Machine-learning estimates, not calculations

With ML-predicted hybrid DFT (HSE06), we obtain for a pair made of a fluorine dopant on an oxygen site and a silver dopant on a titanium site ($\mathrm{F_{O}}$–$\mathrm{Ag_{Ti}}$) in anatase O$_2$Ti [I4$_1$/amd, no. 141] a binding energy E$_b$ (positive means attraction) for neutral defects of 3 eV.
With ML-hybrid DFT (HSE06), we obtain for a pair made of a sulfur dopant on a carbon site and a nickel dopant on a carbon site ($\mathrm{S_{C}}$–$\mathrm{Ni_{C}}$) in 3C-CSi [F$\bar{4}$3m, no. 216] a binding energy E$_b$ (positive means attraction) for neutral defects of 2.35 eV.